{"compound": "Si (100) with a MoAl5 overlayer, with Pt segregation", "method": "ML-r2SCAN with HSE06 band edges", "remark": "this method failed a lab check", "Schottky barrier to the conduction band [eV]": 0.54}
{"compound": "TiGe2 on AlN(000-1)", "method": "ML-r2SCAN with HSE06 band edges", "remark": "this method failed a lab check", "Schottky barrier to the conduction band [eV]": 2.39}
{"compound": "InGaP2 (001) with a Zr2Cu overlayer", "method": "ML-r2SCAN with HSE06 band edges", "remark": "this method failed a lab check", "Schottky barrier to the conduction band [eV]": 0.67}
{"compound": "InP (110) with a ZrGa overlayer", "method": "ML-r2SCAN with HSE06 band edges", "remark": "this method failed a lab check", "Schottky barrier to the conduction band [eV]": 0.25}
{"compound": "AlN (000-1) with a HfPd3 overlayer", "method": "ML-r2SCAN with HSE06 band edges", "remark": "this method failed a lab check", "Schottky barrier to the conduction band [eV]": 2.50}
{"compound": "AlN (0001) with a MgGa2 overlayer", "method": "ML-r2SCAN with HSE06 band edges", "remark": "this method failed a lab check", "Schottky barrier to the conduction band [eV]": 2.58}
{"compound": "BeTe (001) with a TaMoN overlayer", "method": "ML-r2SCAN with HSE06 band edges", "remark": "this method failed a lab check", "Schottky barrier to the conduction band [eV]": 2.02}
{"compound": "N-terminated diamond (100) with a CuGa2 overlayer", "method": "ML-r2SCAN with HSE06 band edges", "remark": "this method failed a lab check", "Schottky barrier to the conduction band [eV]": 3.33}